ML estimates for materials that may not exist (not calculations)

[an ML model of a learned potential] amorphous Ga21Sn14S65: density = 3.46 g/cm³